Values estimated by a neural network for real and hypothetical materials (not first-principles results)

K2CoWO2(PO4)2 in P41212, tetragonal by ML-r2SCAN+U -> Poisson's ratio ν 0.267